Learned estimates of DFT results for real and hypothetical materials:

MnMgO3 (Cmcm, no. 63) by ML-r²SCAN+U shifted to the HSE06 gap -> limiting efficiency of a 0.5-micrometre-thick solar cell based on the direct absorption spectrum 4 %
Cs3PaS8 (I-42m, no. 121) by ML-r²SCAN+rVV10 shifted to the HSE06 gap -> limiting efficiency of a 0.5-micrometre-thick solar cell based on the direct absorption spectrum 6 %
Cs2HgH4 (I4/mmm) by ML-r²SCAN shifted to the HSE06 gap -> limiting efficiency of a 0.5-micrometre-thick solar cell based on the direct absorption spectrum 1 %
MgMnMo2O8 (I-4m2, no. 119) by ML-r²SCAN+U shifted to the HSE06 gap -> limiting efficiency of a 0.5-micrometre-thick solar cell based on the direct absorption spectrum 0 %
Rb2EuF5 (C2/m, no. 12) by ML-r²SCAN shifted to the HSE06 gap -> limiting efficiency of a 0.5-micrometre-thick solar cell based on the direct absorption spectrum 0 %
HgMgO2 (C2/m) by ML-r²SCAN shifted to the HSE06 gap -> limiting efficiency of a 0.5-micrometre-thick solar cell based on the direct absorption spectrum 1 %
Mg4MnSe5 (Cm, no. 8) by ML-r²SCAN shifted to the HSE06 gap -> limiting efficiency of a 0.5-micrometre-thick solar cell based on the direct absorption spectrum 1 %
Hf2TiSnO8 (P31m, no. 157) by ML-r²SCAN+U shifted to the HSE06 gap -> limiting efficiency of a 0.5-micrometre-thick solar cell based on the direct absorption spectrum 0 %
BaCr2TiO6 (Cmcm, no. 63) by ML-r²SCAN+U shifted to the HSE06 gap -> limiting efficiency of a 0.5-micrometre-thick solar cell based on the direct absorption spectrum 0 %
Fr2ThS3 (C2/m, no. 12) by ML-r²SCAN+rVV10 shifted to the HSE06 gap -> limiting efficiency of a 0.5-micrometre-thick solar cell based on the direct absorption spectrum 0 %
B9H8N4 (Pmn2_1, no. 31) by ML-r²SCAN+rVV10 shifted to the HSE06 gap -> limiting efficiency of a 0.5-micrometre-thick solar cell based on the direct absorption spectrum 0 %
Cs3Rb3Li4HgSb4 (C2/m) by ML-r²SCAN+rVV10 shifted to the HSE06 gap -> limiting efficiency of a 0.5-micrometre-thick solar cell based on the direct absorption spectrum 26 %